To the reader: each result here is what a machine-learned model estimates the named functional would give, not a calculation or measurement. Some random noise has been added.

Using estimated HSE06, we find that the total binding energy (energy released on assembling the neutral cluster from isolated neutral defects) for a cluster of one Mg and three Ga substituted next to a vacancy in silicon is 6.1 eV.
For Sr(111) on N-ended ε-Fe2N-type Ta2N(-12-11) with S at 4.9 atoms per nm² where the two meet (remark: not checked against measurements), estimated r2SCAN gives the relaxed work of separation (cost per unit area of detaching the film, with the impurity on the more favourable face) as 1.0 J/m2.
As for a vacancy left by a missing C atom as a nearest neighbour of the Nb-on-Si substitution in 4H-SiC, the neutral-state binding energy with estimated HSE06 comes out at 2.6 eV.
What does estimated r2SCAN give for the segregation energy (minimum dopant energy over interface sites minus its energy within the semiconductor) of interstitial Co in the interfacial region of Cr (bcc)/SiGe(001) (remark: an idealized interface)? about -1.8 eV.
Entry for the nearest-neighbour pair of Pt on a host lattice site and substitutional Sr in germanium: estimated HSE06 complex binding energy (sum of the two neutral formation energies minus that of the neutral pair) = 1.27 eV.
For substitutional B at the Ge(111) face beneath a layer of TiSi2 (remark: an idealized interface), the interfacial dopant segregation energy at the estimated r2SCAN level of theory is -1.2 eV.
In estimated HSE06, the complex binding energy (sum of the two neutral formation energies minus that of the neutral pair) associated with substitutional Bi on the O site immediately neighbouring the S interstitial in Sc2O3 is 2.61 eV.
Modelling an extra Ta atom between lattice sites located at the Si(001)/Mo3Ga (relaxed from COD 4003990) boundary (remark: an idealized interface) with estimated r2SCAN, one finds that the energy of segregation (dopant at the optimal interface site minus dopant in the semiconductor) is -3.1 eV.
The work of adhesion (energy per area to part the interface into relaxed surfaces, leaving the impurity where the energy is lower) that estimated r2SCAN+rVV10 assigns to Mo(110) on Ru-ended RuSi(111) (caesium chloride structure) with C at a coverage of 3/4 ML where the two meet (remark: this method has passed no lab check, and failed one on pairs that react) is about 3.6 J/m2.
Going by estimated HSE06, the neutral binding energy (referenced to the two isolated neutral defects, positive if pairing is favoured) for one Ba atom in place of a host Ge atom immediately neighbouring a single N interstitial in SiGe, ordered as zinc blende (the real alloy is random) should be 2.8 eV.
Estimated r2SCAN puts the dopant segregation energy for the Te-on-Si substitution at the interface between Mo3Ge and Si(111) (remark: an idealized interface) at -1.37 eV.
For the nearest-neighbour pair of one Hf atom in an interstitial position and substitutional O on the Ge site in Ge (Fd-3m) (remark: all defects neutral), we find the estimated HSE06 pairwise binding energy to be 3.3 eV.
The short answer is that the estimated r2SCAN best-site segregation energy (interface minus semiconductor interior) for the Na interstitial at the plane of contact between amorphous SiO2 and SiGe3(001) (remark: an idealized interface; a learned potential made the glass) is -3.7 eV.
Estimated HSE06 binding energy (drop in energy from two distant neutral defects to one neutral pair) for the Sn-on-Ge substitution directly beside the W-on-Ge substitution in GeO2 (P42/mnm): 0.95 eV.
Estimated r2SCAN | the Os(0001)-on-δ-MoN-type MoN(10-10) interface carrying O at a coverage of 0.85 ML (remark: not checked against measurements) | relaxed adhesion energy (work per area to split the interface, minimized over which surface keeps the impurity) | 1.2 J/m²
For an overlayer of Sn(100) on rock salt-type ZrN(001) with 5.7 atoms of B per square nanometre at the buried interface (remark: not checked against measurements), the estimated r2SCAN work of separation is about 1.0 J/m².
Estimated HSE06 incremental interstitial binding energy for the vacancy-centred Se2V cluster in germanium with Mn at an interstitial site attached (remark: all defects neutral): about 2.33 eV.
